# Surrogate-model predictions for real and hypothetical materials (not first-principles results)

Compound  Symmetry  Functional  Predicted band gap [eV]
C₂₆H₂₉NO₆  P1, No. 1  ML-r2SCAN+rVV10  3.18
AlAuCS  P-1, No. 2  ML-r2SCAN meta-GGA  0.24
YZnPd2Ga4  R-3m  ML-r2SCAN meta-GGA  0.00
Si3Hg3Se4O4  P321  ML-vdW-DF-cx  1.45
Ca₂Sb₇O₃F₁₉  C2/c, No. 15  ML-r2SCAN+rVV10  4.49
C₁₅H₇BBr₄F₂N₂  C2/c, No. 15  ML-r2SCAN meta-GGA  1.68
InFeCu₂Ir  P4₂/mnm, No. 136  ML-r2SCAN meta-GGA  0.00
Mn₅Nb₂B₂  Cmce, No. 64  ML-r2SCAN meta-GGA  0.00
CuMgPt₄In₂  R-3m, No. 166  ML-r2SCAN meta-GGA  0.00
PdGa4O8  C2/m  ML-r2SCAN meta-GGA  1.79
H₄C₄N₄ClO  P-1, No. 2  ML-r2SCAN+rVV10  2.27
Ag(C8H6ON4S)(AsF6)  Cm  ML-r2SCAN+rVV10  1.91
V₅Al₈  Fmm2, No. 42  ML-r2SCAN meta-GGA  0.00
CeHf8Te18  R-3m  ML-r2SCAN+rVV10  0.00
Pd5Ni2Ir  I4/mmm  ML-r2SCAN meta-GGA  0.00
Th₃Ga₂Ni₅Ge₄  P4/mmm, No. 123  ML-r2SCAN meta-GGA  0.00